These calculated values have been blurred a little, so none is exact

Formula & Space group & System & Method & Remark & Result \\
\hline
diamond cubic Si & Fd-3m & Au on Si's site next to interstitial Fe & approximate HSE06 & - & binding energy (positive if they attract) (Fermi level at mid-gap) 0.98 eV \\
wurtzite ZnO & P63mc & Ga_Zn-Ga_Zn pair & approximate HSE06 & - & neutral-state association energy -0.43 eV \\
HfO2 & - & -5 state of La_Hf bound to a nearest-neighbour Hf vacancy, monoclinic & approximate HSE06 & - & diffusion barrier (along [0 0 1]) 2.83 eV \\
zinc-blende GaAs & - & substitutional Se on the As site and N occupying one As site side by side & approximate HSE06 & the host may rearrange around N_As–Se_As(-1) & binding energy (positive if they attract) (N_As(0) + Se_As(+1) + 2 e⁻ → N_As–Se_As(-1)) -0.32 eV \\
wurtzite BeO & - & Ti in interstitial configuration carrying total charge +4 & approximate r2SCAN & In r2SCAN another form that isn't compact lies up to 0.1 eV below the one that the barrier counts from & hopping barrier for long-range diffusion (within the (0 0 1) plane) 1.99 eV \\
HfZrO4 & Pc & Ti occupying one Hf site with the H_i defect as its nearest neighbour, an ordered alloy & approximate HSE06 & - & binding energy when E_F lies at mid-gap -0.03 eV \\
α-quartz SiO2 & - & -1 state of N_i & approximate r2SCAN & The lowest form's or the saddle's largest moves, in the smaller cell and then in HSE06, add up to over 0.8 Å, so HSE06's value is less sure & migration barrier (in all three dimensions) 1.99 eV \\
SiC & - & substitutional Ge on the Si sublattice diffusing with a Si vacancy, q = -2, 4H, unpaired electrons: 2 & approximate r2SCAN & - & hopping barrier for long-range diffusion (within the (0 0 1) plane) 3.01 eV \\
bixbyite In2O3 & - & H_i interstitial beside a vacancy on the In site & approximate HSE06 & the host may rearrange around v_In–H_i(+1) & (+1/-2) level measured from the valence band maximum 1.37 eV \\
wurtzite GaN & - & first-neighbour pair formed by the H interstitial and C occupying one N site & approximate HSE06 & - & fixed-charge binding energy (q = 0) 1.06 eV \\
monoclinic ZrO2 & P21/c & empty O lattice site directly beside substitutional Ge on the Zr site & approximate HSE06 & - & transition level above valence band (+2/0) 2.94 eV \\
crystalline InGaZnO4, with Ga and Zn ordered in rows & - & tin in place of one indium atom beside a nitrogen atom occupying an oxygen site & approximate HSE06 & N_O–Sn_In(+5) may not be converged; N_O(+4) may not be converged & complex binding energy for total charge +5 -1.05 eV \\